Neural-network predictions for real and hypothetical materials (not simulated directly)

- tetragonal Zn2OS (No. 122), absolute temperature 300 K: ML-r2SCAN frequency below which phonons contribute 50% of κ_L 53 cm^-1
- tetragonal Sr2RuPtSi2 (No. 115): ML-r2SCAN hydrostatic bulk modulus 35 GPa
- CeY(BF4)6 (R-3): ML-HSE06 estimated E_g^SOC 4.9 eV
- hexagonal PbLaBi3Si3O13 (No. 173): ML-r2SCAN average volume per atom 14 Å3/atom